A Cr atom occupying a Zn lattice site (Cr_Zn) in SrCaZnP2 in Cmc2_1 (optimal growth conditions for forming the defect) was studied in ML-r2SCAN with HSE06 band edges (remark: further charges may be stable), where its formation energy with Fermi level in mid gap equals 0.47 eV.
Interstitial Al (Al_i) in Al4SnO8 in C2/m (optimal growth conditions for forming the defect) was studied in ML-r2SCAN with HSE06 band edges (remark: further charges may be stable), where its formation energy with Fermi level in mid gap equals 2.42 eV.